Learned estimates of DFT results for known or invented materials.

When tetragonal ScTaCo2BiSb (space group I-4, no. 82) is calculated with ML-G0W0 with spin-orbit coupling, the predicted band gap is 1.05 eV. We ran ML-r2SCAN meta-GGA on the Ge(111)–YZn12 interface and found that its specific interfacial energy is 0.70 J/m2. We ran ML-r2SCAN meta-GGA on monoclinic ThUMnAgO6 (space group Cm, no. 8) and found that its predicted band gap is 0.90 eV. We ran ML-r2SCAN+U+rVV10 on orthorhombic Li4TiF7 (space group Imm2, no. 44) and found that its bulk modulus K is 56 GPa. We ran ML-r2SCAN meta-GGA on a (010)-oriented surface of triclinic YWP2 (space group P-1, no. 2) and found that its workfunction is 3.85 eV. When a (130)-oriented surface of orthorhombic Pt8Al2Ba (space group Imma, no. 74) is calculated with ML-r2SCAN meta-GGA, the workfunction is 4.24 eV. When amorphous Mo52Si48 oxide is calculated with ML-r2SCAN+rVV10 (remark: a learned potential made the glass), the material density is 3.52 g/cm3. We ran ML-r2SCAN meta-GGA on the ZnS(001)–FeGe interface and found that its specific interfacial energy is 1.54 J/m2.